Estimates for ideal, clean interfaces

According to ML-r2SCAN+rVV10, a film of Tc(10-11) on TiSi2(010) [Fddd] has a work of separation of 4.43 J/m².
According to ML-r2SCAN+rVV10, a film of Cu(100) on Ti3AlC(100) has a work of separation of 3.03 J/m².
According to ML-r2SCAN+rVV10, a film of Au(110) on YSe(100) has a work of separation of 2.01 J/m².
According to ML-r2SCAN+rVV10, P63/mmc Zn(0001) on Fd-3m Ag2MoO4(110) (remark: this method failed a lab check: work of separation) has a work of separation of 1.14 J/m².
At the ML-r2SCAN+rVV10 level, P4/mmm FeNi(100) on Fm-3m LiF(100) (remark: this method failed a lab check: work of separation) shows a work of separation of 0.48 J/m².
At the ML-r2SCAN+rVV10 level, a film of HfIr3(100) on monoclinic Al2O3(100) (remark: this method failed a lab check: work of separation) shows a work of separation of 1.76 J/m².
At the ML-r2SCAN+rVV10 level, a film of Na(110) on ZnWO4(110) (remark: this method failed a lab check: work of separation) shows a work of separation of 1.69 J/m².
According to ML-r2SCAN+rVV10, a film of Nb3Ge(110) on NiAl(110) has a work of separation of 3.8 J/m².
According to ML-r2SCAN+rVV10, a film of RhSi(100) on AgSbF6(110) (remark: this method failed a lab check: work of separation) has a work of separation of 0.73 J/m².
At the ML-r2SCAN+rVV10 level, I41md TaP(103) on I41/a CaZnF4(112) (remark: this method failed a lab check: work of separation) shows a work of separation of 0.73 J/m².
According to ML-r2SCAN+rVV10, a film of TiAl3(001) on YCuS2(100) (remark: this method failed a lab check: work of separation) has a work of separation of 1.33 J/m².
At the ML-r2SCAN+rVV10 level, P-62m TaN(11-20) on R-3m LiRhO2(10-14) (remark: this method failed a lab check: work of separation) shows a work of separation of 2.33 J/m².
At the ML-r2SCAN+rVV10 level, Fm-3m La(111) on I41/amd ThSiO4(100) (remark: this method failed a lab check: work of separation) shows a work of separation of 1.47 J/m².
According to ML-r2SCAN+rVV10, P63/m Ti3Se4(10-10) on R-3m RbPrSe2(10-14) (remark: this method failed a lab check: work of separation) has a work of separation of 0.85 J/m².
According to ML-r2SCAN+rVV10, the interface between Ca(111) and S-terminated Ti2SC(0001) (211 MAX type) (remark: this method has passed no lab check, and failed one on pairs that react) has a work of separation of 2.78 J/m².
At the ML-r2SCAN+rVV10 level, a film of Pd4S(001) on Nb3Al2C(100) shows a work of separation of 4.98 J/m².